Approximate values from a learned model for known or invented materials.

In0.67Mg0.33Ox glass | ML-r²SCAN+rVV10 (remark: a learned potential made the glass) | density (d): 5.9 g cm⁻³
CaCoAlO4 (space group Pnma), (100) surface, from the bulk band edges | ML-HSE06 hybrid DFT | ionization potential (IP): 4.3 eV
YLiK2Br6 (space group No. 225) | ML-r²SCAN+rVV10 | effective mass of electrons: 1.7 m_0
Ru(0001) on CaF2(111) (fluorite structure) | ML-r²SCAN+rVV10 with HSE06 band edges | Ec − EF at the interface: 3.8 eV
Sr2Si3O8 (space group No. 12) | ML-r²SCANh (remark: without LO-TO splitting) | maximum zone-center phonon frequency (no LO-TO splitting): 947 1/cm
monolayer BiOI on 1T-TaSe2 | ML-r²SCAN+rVV10 | Wad (unrelaxed): 0.2 J/m²
Si0.5Ta0.39Hf0.11Ox glass | ML-r²SCAN+rVV10 (remark: a learned potential made the glass) | density (d): 5.0 g cm⁻³
In2Sr (space group No. 65) | ML-r2SCAN meta-GGA | incompressibility: 37 GPa
Pb5V3O12F (space group P63/m), interstitial H | ML-HSE06 hybrid DFT (remark: further charges may be stable) | (0/-) thermodynamic transition level above the valence band edge: 3.5 eV
double perovskite WCaSr2O6 (space group No. 14), lanthanum substitutional on calcium | ML-HSE06 hybrid DFT (remark: further charges may be stable) | (+/0) thermodynamic transition level above the valence band edge: 4.1 eV
NbBa8At2F18 (space group No. 2) | ML-r2SCAN meta-GGA | enthalpy of formation: -3.8 eV per atom
Nb2LaBaO6 (space group No. 123) | ML-r2SCAN meta-GGA | shear modulus: 94 GPa